Crystal  Functional  Electron barrier [eV]
CuZn(110)–corundum-structured In2O3(11−20) interface  ML-r2SCAN+rVV10 with HSE06 band edges  -0.44
RuAl(110)–ThO2(110) interface  ML-r2SCAN+rVV10 with HSE06 band edges  2.94
V(110)–SrO-terminated SrTiO3(001) interface  ML-r2SCAN+rVV10 with HSE06 band edges  -0.02
Os(0001) on YAlO3(010) (orthorhombic perovskite structure)  ML-r2SCAN+rVV10 with HSE06 band edges  4.08
Pt(001) on SrMoO4(001) (scheelite structure)  ML-r2SCAN+rVV10 with HSE06 band edges  1.60
Hf(0001)–LiYF4(112) interface  ML-r2SCAN+rVV10 with HSE06 band edges  3.26
Al3Sc(111) on Sr-ended SrZrO3(101) (orthorhombic perovskite structure)  ML-r2SCAN+rVV10 with HSE06 band edges  1.03
CuAu(101) on Nb2O5(111) (B-type pentoxide structure)  ML-r2SCAN+rVV10 with HSE06 band edges  0.66
CuZn(110)–NaTaO3(010) interface  ML-r2SCAN+rVV10 with HSE06 band edges  0.57
CuPd(110)–LaOBr(001) interface  ML-r2SCAN+rVV10 with HSE06 band edges  1.63
Pd(001)–CaZrO3(001) interface  ML-r2SCAN+rVV10 with HSE06 band edges  2.51
Ta(110)–KTaO3(110) interface  ML-r2SCAN+rVV10 with HSE06 band edges  -0.37
Pt3Sn(111)–LiAlO2(100) interface  ML-r2SCAN+rVV10 with HSE06 band edges  3.02
Cu3Au(111)–4H-structured SiC(11−20) interface  ML-r2SCAN+rVV10 with HSE06 band edges  1.62
Hf(0001)–β-silicon nitride-structured Si3N4(10−10) interface  ML-r2SCAN+rVV10 with HSE06 band edges  2.92
Pd(001) on HfSiO4(101) (zircon structure)  ML-r2SCAN+rVV10 with HSE06 band edges  4.31
Ru(0001) on YPO4(100) (zircon structure)  ML-r2SCAN+rVV10 with HSE06 band edges  3.72
Zr(0001) on LiCl(001) (rock salt structure)  ML-r2SCAN+rVV10 with HSE06 band edges  2.83
Bi(0001)–BaSO4(100) interface  ML-r2SCAN+rVV10 with HSE06 band edges  3.32
Ce(111)–YF3(010) interface  ML-r2SCAN+rVV10 with HSE06 band edges  2.63
Li(110)–AlF3(11−20) interface  ML-r2SCAN+rVV10 with HSE06 band edges  2.01
Ag(001)–ScN(001) interface  ML-r2SCAN+rVV10 with HSE06 band edges  -0.10
Nb(110)–Si2N2O(010) interface  ML-r2SCAN+rVV10 with HSE06 band edges  3.69
Pt(111)–BaWO4(001) interface  ML-r2SCAN+rVV10 with HSE06 band edges  2.88
TiAl(101)–KTaO3(110) interface  ML-r2SCAN+rVV10 with HSE06 band edges  -0.46
W(110) on CaO(001) (rock salt structure)  ML-r2SCAN+rVV10 with HSE06 band edges  2.02
Ag(111)–LiYF4(101) interface  ML-r2SCAN+rVV10 with HSE06 band edges  4.19
Pt(111) on NaTaO3(120) (orthorhombic perovskite structure)  ML-r2SCAN+rVV10 with HSE06 band edges  1.06
Cu(001)–ZnTiO3(10−14) interface  ML-r2SCAN+rVV10 with HSE06 band edges  1.30
CuAu(101)–La-terminated La2SiO5(010) interface  ML-r2SCAN+rVV10 with HSE06 band edges  2.86
Na(110)–Mg-terminated KMgF3(001) interface  ML-r2SCAN+rVV10 with HSE06 band edges  2.29
Pd(111)–rutile-structured GeO2(100) interface  ML-r2SCAN+rVV10 with HSE06 band edges  0.00